Estimates for ideal, clean interfaces

When P63/mmc Sm(0001) on P63/mmc InSe(0001) is calculated with estimated r²SCAN+rVV10 (remark: this method failed a lab check: work of separation), the interfacial work of separation is 2.07 J m⁻².
When a film of Ta₂O₅(110) [C2/c] on SrTiN₂(001) [P4/nmm] is calculated with estimated r²SCAN+rVV10, the interfacial work of separation is 1.56 J m⁻².